This document contains no calculations or measurements, only machine-learned estimates of what each named method would give. Some random noise has been added.

The ML-DFT-HSE06 number for the pair binding energy (energy cost of separating the pair) for neutral pair from neutral constituents of Be(C)-Ag(C) in C (carbon) (Fd-3m) is 3.99 eV.
We report the ML-DFT-HSE06 pairing energy (neutral pair from neutral constituents, energy released on pairing) for a P_O-Si_Cu pair in cuprite (cuprous oxide) as 1.2 eV.
The ML-DFT-r2SCAN data give the interface segregation energy (lowest-energy interface site minus semiconductor bulk site) for an extra chromium atom between lattice sites at the buried interface of TiPdGe-covered SiGe(100) (remark: an idealized interface) as -2.30 eV.
For the relaxed work of separation (impurity left on the energetically preferred surface) for the interface between Mg(0001) and rhombohedral MoB2-structured MoB2(10-14) containing nitrogen at a dose of 8.6e14 cm^-2 (remark: this method has passed no lab check, and failed one on pairs that react), the ML-r²SCAN+rVV10 value is 2.7 J/m2.
In the ML-DFT-r2SCAN description of the Pd(001)-on-tugarinovite-structured MoO2(100) interface carrying 13.4 atoms/nm² of phosphorus (remark: not checked against measurements), the work of separation after relaxation is 0.50 J/m2.
With exchange and correlation described by ML-r²SCAN+rVV10, the separation energy per unit area (after relaxation, impurity kept on the side that minimizes the energy) for Pt(111) on La-terminated X1 oxyorthosilicate-structured La2SiO5(010) with 0.60 ML of fluorine between them (remark: this method failed a lab check: a work of adhesion's change between two substrates) is 0.8 J/m2.
ML-DFT-r2SCAN | the interface between Ir(111) and A-type sesquioxide-structured La2O3(0001) containing 5.6 atoms/nm² of chlorine (remark: not checked against measurements) | relaxed interfacial work of separation | about 0.9 J/m2
Within the ML-DFT-r2SCAN approximation, the solute segregation energy (energy with the dopant at its preferred interface site less that with it in the semiconductor) for a single iron interstitial sitting between the Mo3Ga film and the Si(100) surface (remark: an idealized interface) takes the value -2.9 eV.
In the case of an extra zinc atom between lattice sites at the junction of Hf5Si3 and Ge(110) (remark: an idealized interface), the interface segregation energy (lowest-energy interface site minus semiconductor bulk site) from ML-DFT-r2SCAN is about -2.3 eV.
For Cd(0001) on B-terminated aluminium diboride-structured HfB2(0001) with chlorine at a dose of 3.9e14 cm^-2 where the two meet (remark: not checked against measurements), the impurity-modified work of separation expected from ML-DFT-r2SCAN is 0.82 J/m2.
[ML-DFT-r2SCAN] The segregation energy (final minus initial energy as the dopant leaves the semiconductor interior for the best interface site) for a single titanium interstitial at the Lu3Si5/Si(111) interface (remark: an idealized interface) is about 0.2 eV.
For a system consisting of Pt(001) bonded to delafossite-structured PtCoO2(01-12) with titanium at 0.33 monolayer coverage in between (remark: this method has passed no lab check, and failed one on pairs that react), the ML-r²SCAN+rVV10 relaxed separation energy per unit area is 2.7 J/m2.
[ML-DFT-r2SCAN] The dopant segregation energy for one beryllium atom in place of a host Ge atom at the interface of Hf2Au on Ge(110) (remark: an idealized interface) is -0.6 eV.
At the ML-DFT-HSE06 level, the association energy for neutral defects (positive if bound) for the O-S pair (O_i–S_C) in 3C-silicon carbide (F-43m) is 1.6 eV.
System: an interface holding 1.3e15 atoms/cm² of fluorine between Rh(111) and HfO2(001) (baddeleyite type) (remark: this method failed a lab check: a work of adhesion's change between two substrates); functional: ML-r²SCAN+rVV10; work of separation (relaxed, with the impurity staying on whichever surface gives the lower energy): 1.8 J/m2.
The short answer is that the ML-DFT-r2SCAN work of separation after relaxation for Ag(001) in contact with rutile-structured MgF2(100) across an interface containing aluminum at a dose of 3.6e14 cm^-2 (remark: not checked against measurements) is 0.4 J/m2.
The ML-DFT-r2SCAN data give the bulk-to-interface segregation energy for the NiAs/Ge(100) heterointerface hosting indium substituting for Ge (remark: an idealized interface) as -0.8 eV.
Note that the ML-r²SCAN+rVV10 relaxed adhesion energy (work per area to split the interface, minimized over which surface keeps the impurity) for Ni(001) deposited over aluminum impurities at 1.3e15 cm⁻² on Al2O3(11-20) (corundum type) (remark: this method failed a lab check: a work of adhesion's change between two substrates) is about 2.1 J/m2.
